Output of a DFT surrogate for real and hypothetical materials:

Compound  Symmetry  System  Method  Formation energy [eV]
Y₅Au₂₄  I-43m  neutral yttrium monovacancy, Y-rich  ML-r2SCAN  3.50